1. SbTe2AsP3N3 (Cc, monoclinic), P monovacancy (V_P): ML-DD-RSH-CAM (remark: further charges may be stable) ε(0/-) − Ev 0.58 eV
2. CsSm(CO3)2 (C2/c, monoclinic), substitutional N impurity at the O site (N_O): ML-DFT-HSE06 (remark: further charges may be stable; 4f levels left out) ε(0/-) − Ev 2.72 eV
3. Ba3Te2O9 (P63/mmc, hexagonal), substitutional K impurity at the Ba site (K_Ba): ML-r²SCAN with HSE06 band edges (remark: further charges may be stable) ε(0/-) − Ev 0.94 eV
4. manganese disulfide (Pbca, orthorhombic), substitutional Ga impurity at the Mn site (Ga_Mn): ML-r²SCAN+rVV10 with HSE06 band edges (remark: further charges may be stable) ε(0/-) − Ev 0.56 eV
5. mercury indium sulfide (I-4, tetragonal), substitutional Li impurity at the Hg site (Li_Hg): ML-r²SCAN with HSE06 band edges (remark: further charges may be stable) ε(0/-) − Ev 0.27 eV
6. Si3Sn3Se4S8 (P-1, triclinic), Si-on-Sn antisite (Si_Sn): ML-DFT-HSE06 (remark: further charges may be stable) ε(0/-) − Ev 2.01 eV
7. Ac4TeSeO4 (P2/m, monoclinic), substitutional As impurity at the Se site (As_Se): ML-r²SCAN with HSE06 band edges (remark: further charges may be stable) ε(0/-) − Ev 0.79 eV
8. rock-salt magnesia, substitutional C impurity at the O site (C_O): ML-PBE0 (remark: further charges may be stable) ε(0/-) − Ev 4.25 eV
9. CdCAsP (I212121, orthorhombic), substitutional Li impurity at the Cd site (Li_Cd): ML-DFT-HSE06 (remark: further charges may be stable) ε(0/-) − Ev 0.09 eV
10. LaBiO2S (P21/m), Bi vacancy: ML-DFT-HSE06 (remark: further charges may be stable) ε(0/-) − Ev 0.91 eV
11. YSc2N3 (P-3m1, trigonal), substitutional C impurity at the N site (C_N): ML-DFT-HSE06 (remark: further charges may be stable) ε(0/-) − Ev 0.44 eV
12. tin carbide (R3m, rhombohedral), C monovacancy (V_C): ML-DD-RSH-CAM (remark: further charges may be stable) ε(0/-) − Ev 1.35 eV
13. Cu2MgPSe3N (Cm, monoclinic), substitutional Fe impurity at the Mg site (Fe_Mg): ML-DD-RSH-CAM (remark: further charges may be stable) ε(0/-) − Ev 2.13 eV
14. WOBr4 (I4), Nb on W's site: ML-r²SCAN+rVV10 with HSE06 band edges (remark: further charges may be stable) ε(0/-) − Ev 0.67 eV
15. Tl4Nb2S11 (C2, monoclinic), Tl monovacancy (V_Tl): ML-r²SCAN with HSE06 band edges (remark: further charges may be stable) ε(0/-) − Ev 0.28 eV
16. CsNiCl3-type caesium cadmium bromide, substitutional O impurity at the Br site (O_Br): ML-r²SCAN+rVV10 with HSE06 band edges (remark: further charges may be stable) ε(0/-) − Ev 1.91 eV
17. CaMgBe4P4 (I-4m2, tetragonal), Be-on-P antisite (Be_P): ML-r²SCAN with HSE06 band edges (remark: further charges may be stable) ε(0/-) − Ev 0.85 eV
18. calcium orthogermanate (I4/mmm, tetragonal), substitutional N impurity at the O site (N_O): ML-DFT-HSE06 (remark: further charges may be stable) ε(0/-) − Ev 1.93 eV
19. B19H20O (Cmc21), H vacancy: ML-DFT-HSE06 (remark: further charges may be stable) ε(0/-) − Ev 4.58 eV
20. LiGaSiSe4 (I-4, tetragonal), Li monovacancy (V_Li): ML-DFT-HSE06 (remark: further charges may be stable) ε(0/-) − Ev 0.46 eV
21. yttrium oxyselenide (C2, monoclinic), O-on-Se antisite (O_Se): ML-DD-RSH-CAM (remark: further charges may be stable) ε(0/-) − Ev 3.64 eV
22. Li2ZrGeS4 (P2/m, monoclinic), S monovacancy (V_S): ML-DFT-HSE06 (remark: further charges may be stable) ε(0/-) − Ev 0.86 eV
23. Ba2CaBi2 (Cmc21, orthorhombic), substitutional In impurity at the Ca site (In_Ca): ML-DFT-HSE06 (remark: further charges may be stable) ε(0/-) − Ev 1.11 eV
24. SrZnAl2S5 (I4/mcm, tetragonal), substitutional As impurity at the S site (As_S): ML-DFT-HSE06 (remark: further charges may be stable) ε(0/-) − Ev 1.52 eV
25. zinc indate (Fd-3m, cubic), substitutional Li impurity at the Zn site (Li_Zn): ML-DFT-HSE06 (remark: further charges may be stable) ε(0/-) − Ev 0.43 eV
26. Ag2Zr(SeO3)2F2 (Cmce, orthorhombic), substitutional Nb impurity at the Zr site (Nb_Zr): ML-r²SCAN with HSE06 band edges (remark: further charges may be stable) ε(0/-) − Ev 2.71 eV
27. Ba8AgP5 (P2221), Ba on P's site: ML-DFT-HSE06 (remark: further charges may be stable) ε(0/-) − Ev 0.97 eV
28. NaLi2YBi2 (P-3m1, trigonal), Na interstitial (Na_i): ML-DFT-HSE06 (remark: further charges may be stable) ε(0/-) − Ev 0.55 eV
29. magnesium germanide (Fm-3m, cubic), substitutional Cu impurity at the Mg site (Cu_Mg): ML-r²SCAN with HSE06 band edges (remark: further charges may be stable) ε(0/-) − Ev 0.00 eV
30. HgAu4Ge2S7 (Cm, monoclinic), substitutional C impurity at the S site (C_S): ML-DFT-HSE06 (remark: further charges may be stable) ε(0/-) − Ev 0.74 eV
31. Zn2TeS (Cm), Li on Zn's site: ML-DFT-HSE06 (remark: further charges may be stable) ε(0/-) − Ev 0.04 eV
32. Sr3ScInSb4 (Pnnm, orthorhombic), substitutional Ge impurity at the In site (Ge_In): ML-r²SCAN with HSE06 band edges (remark: further charges may be stable) ε(0/-) − Ev 0.70 eV